Please note that all values here are machine-learned estimates of the indicated method's results, not actual calculations or measurements. Some random noise has been added.

Going by surrogate HSE06, the association energy (energy released on pairing, with all species neutral) for the Se-on-S substitution as a nearest neighbour of Mo substituting for W in monolayer WS2 should be 0.97 eV.
For reference, the surrogate HSE06 neutral binding energy (referenced to the two isolated neutral defects, positive if pairing is favoured) for substitutional S on the O site directly beside substitutional La on the N site in Si2N2O is about 0.18 eV.
Based on surrogate HSE06, the defect binding energy (pair and separate parts all uncharged, positive means bound) for N at a site normally held by P with the Sb-on-P substitution as its nearest neighbour in zinc-blende GaP is estimated at 0.3 eV.
[surrogate HSE06] The pairwise binding energy for the La_Zr substitutional defect adjacent to Cu at a site normally held by Zr in HfZrO4 (Pc) (remark: all defects neutral) is 0.1 eV.
Based on surrogate HSE06, the binding energy (separated minus paired, all defects neutral) for a single Ta atom replacing W next to one Cr atom adsorbed on the sheet in monolayer WSe2 is estimated at 2.2 eV.
In this work, the binding energy (cost of moving the two defects far apart, all species neutral) for the 1NN complex of the Ag interstitial with P substituting for Al in AlN at the surrogate HSE06 level is 1.4 eV.
In this work, the neutral binding energy (referenced to the two isolated neutral defects, positive if pairing is favoured) for InP (F-43m) with an extra F atom between lattice sites sitting right next to one As atom in place of a host P atom at the surrogate HSE06 level is 0.7 eV.
Surrogate HSE06 defect-pair binding energy for the Ag_Al substitutional defect as a nearest neighbour of one As atom in place of a host O atom in LaAlO3 (R-3c) (remark: all defects neutral): 1.76 eV.
Within the surrogate HSE06 approximation, the binding energy (separated minus paired, all defects neutral) for the H-on-As substitution with interstitial Sc as its nearest neighbour in GaAs takes the value about 1.5 eV.
In the case of one Co atom in an interstitial position paired with interstitial Mo at nearest-neighbour distance in Al2O3 (C2/m) (remark: all defects neutral), the pairwise binding energy from surrogate HSE06 is about 2.22 eV.
With the surrogate HSE06 functional, the neutral-pair binding energy (positive when the pair is more stable than its separate neutral parts) for Pd substituting for Ge and the F_i defect in adjacent positions in the rutile GeO2 lattice works out to about 1.3 eV.
For reference, the surrogate HSE06 pair binding strength (energy by which the neutral pair lies below its separate neutral constituents) for fluorite CeO2 containing Sr at a site normally held by Ce and the O monovacancy as nearest neighbours is 3.0 eV.
If surrogate HSE06 is used for the F-on-O substitution immediately neighbouring the Sc_i defect in orthorhombic Si2N2O (remark: all defects neutral), the resulting binding energy is -0.19 eV.
Method: surrogate HSE06; property: neutral complex binding energy; structure: the Cr-on-Sr substitution in the first coordination shell of interstitial H in SrTiO3; value: 1.4 eV.
